1. Sc2PdO4 (P21/c, No. 14), neutral vacancy on the O sublattice (V_O), O-rich: ML-DFT-r2SCAN formation energy 3.34 eV
2. Mg7Fe7Ag9Ge9O48 (P2, No. 3), neutral vacancy on the O sublattice (V_O), O-rich: ML-DFT-r2SCAN formation energy 0.73 eV
3. palladium(II) selenide (P63/mmc, No. 194), neutral vacancy on the Pd sublattice (V_Pd), Pd-rich: ML-DFT-r2SCAN formation energy 0.65 eV
4. Mg3RhS6 (R-3, No. 148), neutral vacancy on the Rh sublattice (V_Rh), Rh-rich: ML-DFT-r2SCAN formation energy 3.63 eV
5. Y4NiPt3 (Pm, No. 6), neutral vacancy on the Ni sublattice (V_Ni), Ni-rich: ML-DFT-r2SCAN formation energy 0.91 eV
6. Sc3Si2Ge3B4 (P-3m1, No. 164), neutral vacancy on the Si sublattice (V_Si), Si-rich: ML-DFT-r2SCAN formation energy 0.94 eV
7. Mg7CaO8 (P4/mmm), neutral O vacancy, O-rich: ML-r2SCAN+U formation energy 7.11 eV
8. yttrium zirconate pyrochlore, neutral vacancy on the O sublattice (V_O), O-rich: ML-DFT-r2SCAN formation energy 5.73 eV
9. CaMgRh2O5 (P63/mmc, No. 194), neutral vacancy on the O sublattice (V_O), O-rich: ML-DFT-r2SCAN formation energy 3.21 eV
10. sodium hafnate (C2/m, No. 12), neutral vacancy on the O sublattice (V_O), O-rich: ML-DFT-r2SCAN formation energy 7.10 eV
11. TbTa3N6 (P21/m, No. 11), neutral vacancy on the N sublattice (V_N), N-rich: ML-DFT-r2SCAN formation energy 0.40 eV
12. Ca8MgCd3As4Te6 (Pm, No. 6), neutral vacancy on the Te sublattice (V_Te), Te-rich: ML-r2SCAN+rVV10 formation energy 4.37 eV
13. La8Sc4Ni6Ru3 (I4/mmm, No. 139), neutral vacancy on the Ru sublattice (V_Ru), Ru-rich: ML-DFT-r2SCAN formation energy 1.03 eV
14. CuNiMnO4 (Cc), neutral Mn vacancy, Mn-rich: ML-r2SCAN+U+rVV10 formation energy 7.03 eV
15. SrNi4Ge4 (I4/m, No. 87), neutral vacancy on the Ni sublattice (V_Ni), Ni-rich: ML-DFT-r2SCAN formation energy 0.94 eV
16. BiAuP2S6 (R3, No. 146), neutral vacancy on the S sublattice (V_S), S-rich: ML-DFT-r2SCAN formation energy 1.01 eV
17. RhAsTe (P213), neutral Te vacancy, Te-rich: ML-r2SCANh formation energy 3.74 eV
18. Hf7Si2S3O15 (P-31m, No. 162), neutral vacancy on the O sublattice (V_O), O-rich: ML-DFT-r2SCAN formation energy 5.86 eV
19. Ce2SnO6 (P42/mnm, No. 136), neutral vacancy on the O sublattice (V_O), O-rich: ML-DFT-r2SCAN formation energy 3.91 eV
20. Ba2LaInS5 (Cmc21, No. 36), neutral vacancy on the Ba sublattice (V_Ba), Ba-rich: ML-r2SCAN+rVV10 formation energy 7.67 eV
21. Sn2Se3S (P1, No. 1), neutral vacancy on the Sn sublattice (V_Sn), Sn-rich: ML-r2SCAN+rVV10 formation energy 2.58 eV
22. CuZn3Te4 (P-4m2, No. 115), neutral vacancy on the Te sublattice (V_Te), Te-rich: ML-r2SCAN+rVV10 formation energy 1.95 eV
23. Mg4MnO5 (P2/c), neutral O vacancy, O-rich: ML-r2SCAN+U formation energy 6.67 eV
24. MgGeB2O6 (C2/c, No. 15), neutral vacancy on the B sublattice (V_B), B-rich: ML-DFT-r2SCAN formation energy 10.04 eV